Estimated by a model fitted to DFT

{"compound": "monoclinic HfO2", "system": "nearest-neighbour configuration of interstitial Mn and Na at an interstitial site", "method": "estimated HSE06", "pair binding energy for a Fermi level at the conduction band's bottom [eV]": 0.36}